Machine-learning estimates, not calculations

formula, functional, remark, work of separation [J/m²]
Co2FeAl(111) (Fm-3m) grown on InSe(0001) (R3m), surrogate r²SCAN+rVV10, this method failed a lab check: work of separation, 1.53
In(101) (I4/mmm) grown on NbRu(101) (P4/mmm), surrogate r²SCAN+rVV10, -, 2.82
LaCu2(10-11) (P6/mmm) grown on ScRh3(100) (Pm-3m), surrogate r²SCAN+rVV10, -, 3.73
W(100) (Im-3m) grown on Ca2AsI(10-14) (R-3m), surrogate r²SCAN+rVV10, this method failed a lab check: work of separation, 1.63
Bi2TeO6(010) (Cmce) grown on InS(100) (Pnnm), surrogate r²SCAN+rVV10, -, 0.52
Ba3MgNb2O9(11-20) (P-3m1) grown on Ge(110) (Fd-3m), surrogate r²SCAN+rVV10, -, 1.24
RuB2(100) (Pmmn) grown on RbErS2(0001) (R-3m), surrogate r²SCAN+rVV10, this method failed a lab check: work of separation, 0.37
RbLuS2(10-14) (R-3m) grown on LaCuO2(01-12) (R-3m), surrogate r²SCAN+rVV10, -, 0.85
Y4C5(110) (Pbam) grown on CdS(11-20) (P63mc), surrogate r²SCAN+rVV10, this method failed a lab check: work of separation, 1.33
Amm2 KNbO3(010) on P21/c LaTaO4(100), surrogate r²SCAN+rVV10, -, 1.21
Immm K2PtS2(011) on R-3m NaYS2(10-14), surrogate r²SCAN+rVV10, -, 0.39
Nb2C(011) (Pnma) grown on YGe3(001) (Cmcm), surrogate r²SCAN+rVV10, -, 2.62
Sr2B2O5(001) (P21/c) grown on PdS(110) (P42/m), surrogate r²SCAN+rVV10, -, 0.44
W2C(111) (Pbcn) grown on LaZn5(11-21) (P6/mmm), surrogate r²SCAN+rVV10, -, 3.41
Zr(10-10) (P63/mmc) grown on TiAl(101) (P4/mmm), surrogate r²SCAN+rVV10, -, 3.53
Rh(110) (Fm-3m) grown on RuTe2(100) (Pa-3), surrogate r²SCAN+rVV10, this method failed a lab check: work of separation, 2.37